Estimated by a model fitted to DFT

1. Pm-3m SrTl(111) on I4/mmm Pt2Si(112): surrogate r2SCAN+rVV10 work of separation 2.3 J/m²